Approximate values: calculated results with some random noise added.

For reference, the approximate r2SCAN meta-GGA migration energy for two-dimensional diffusion in the (0 0 1) plane for Co migration by the interstitial mechanism in WS2 (P63/mmc, bulk 2H, charge +1, unpaired electrons: 2) is 0.75 eV.
When manganese substituted for aluminum or indium at the interface between In0.5Al0.5As and the InP(001) substrate (1.43 x 10^14 cm^-2) is treated with approximate r2SCAN meta-GGA, the ΔE_seg (InP bulk → interface) is -0.05 eV.
Turning to F on O's site next to N on O's site in rutile SnO2 (P42/mnm), the approximate HSE06 hybrid DFT binding energy of the complex (energy released on pairing) for neutral pair from neutral constituents amounts to 0.71 eV.
When In on Sn's site in rutile SnO2 (P42/mnm) is treated with approximate HSE06 hybrid DFT, the donor ionization energy (+/0) is 2.91 eV.
Entry for Be_B–B_N in h-boron nitride (P63/mmc, No. 194): approximate HSE06 hybrid DFT binding energy of the complex (energy released on pairing) for B_N⁰ + Be_B⁰ → (B_N-Be_B)⁰ = about 2.14 eV.
The entry for Ga in place of Ge or Si at the interface of Si0.5Ge0.5 on Ge(001) (1.55×10¹⁴ per cm²) (remark: the alloy is an ordered stand-in) records the approximate r2SCAN meta-GGA segregation energy relative to bulk germanium as about 0.1 eV.
Modelling migration of the Mo interstitial in rutile germanium oxide (q=+5, unpaired electrons: 1) (remark: r2SCAN's barrier changed by +0.49 eV from the smaller supercell to the larger, so it may not be converged in the cell's size) with approximate r2SCAN meta-GGA, one finds that the barrier to migration in the [0 1 0] direction is about 2.3 eV.
Density functional theory with approximate PBE0 puts the metastable charge-state transition level (3+/2+) referenced to the VBM for N on O's site in β-Ga2O3 (C2/m) at about 1.3 eV.
